Task: estimate the ML-DFT (r2SCAN) result for Ni₃OC (space group R-3).
Answer: highest phonon frequency 763 cm-1

Task: estimate the ML-DFT (r2SCAN) result for Bi₃In₅O₁₂ (space group Ia-3d).
Answer: highest phonon frequency 643 cm-1

Task: estimate the ML-DFT (r2SCAN) result for YHf₆Cd₃N₁₁ (space group Pna2₁).
Answer: highest phonon frequency 765 cm-1

Q: What does ML-r2SCAN+rVV10 give for Ca₃BiSb (space group P-31m)?
A: The highest phonon frequency is 232 cm-1.

Task: estimate the ML-DFT (r2SCAN) result for K₂In₂TeS₃ (space group C2).
Answer: highest phonon frequency 344 cm-1

Task: estimate the ML-DFT (r2SCAN) result for LaCuO₂ (space group R-3m).
Answer: highest phonon frequency 709 cm-1

Task: estimate the ML-DFT (r2SCAN) result for Mn₂C (space group Pbcn).
Answer: highest phonon frequency 643 cm-1

Task: estimate the ML-DFT (r2SCAN) result for MgGe₂O₅ (space group Pbam).
Answer: highest phonon frequency 851 cm-1

Task: estimate the ML-DFT (r2SCAN) result for Ca₃Ge₂O₇ (space group Cmc2₁).
Answer: highest phonon frequency 794 cm-1

Task: estimate the ML-DFT (r2SCAN) result for Li₂SnP₆O₁₈ (space group P1).
Answer: highest phonon frequency 1380 cm-1

Q: What does ML-r2SCAN+rVV10 give for CsEuTaS4 (space group P21/m)?
A: The highest phonon frequency is 441 cm-1.

Q: What does ML-r2SCAN+rVV10 give for Sc₄(P₂S₆)₃ (space group C2)?
A: The highest phonon frequency is 635 cm-1.

Task: estimate the ML-DFT (r2SCAN) result for LiInAtBr₅ (space group P2₁).
Answer: highest phonon frequency 313 cm-1

Task: estimate the ML-r2SCAN+rVV10 result for BiSBr (space group Pnma).
Answer: highest phonon frequency 305 cm-1

Task: estimate the ML-DFT (r2SCAN) result for CaIrSeO₆ (space group P312).
Answer: highest phonon frequency 709 cm-1

Task: estimate the ML-DFT (r2SCAN) result for CaPb₂O₆ (space group P-31m).
Answer: highest phonon frequency 622 cm-1

Task: estimate the ML-DFT (r2SCAN) result for KTa(PO₄)₂ (space group C2/c).
Answer: highest phonon frequency 1298 cm-1

Task: estimate the ML-DFT (r2SCAN) result for NaMnAs (space group P4/nmm).
Answer: highest phonon frequency 257 cm-1

Task: estimate the ML-r2SCAN+rVV10 result for Si3SeS5 (space group C2/m).
Answer: highest phonon frequency 647 cm-1

Task: estimate the ML-r2SCAN+U result for Ba2CaMnV2F14 (space group P1).
Answer: highest phonon frequency 608 cm-1

Task: estimate the ML-DFT (r2SCAN) result for Nb₃Ru₃Ir₂ (space group Pmmm).
Answer: highest phonon frequency 253 cm-1

Q: What does ML-DFT (r2SCAN) give for Y₂OS₂ (space group P2₁/c)?
A: The highest phonon frequency is 533 cm-1.

Q: What does ML-DFT (r2SCAN) give for Sc₃O₄Br (space group P2₁/m)?
A: The highest phonon frequency is 729 cm-1.

Task: estimate the ML-DFT (r2SCAN) result for LaTiSbO6 (space group P1).
Answer: highest phonon frequency 765 cm-1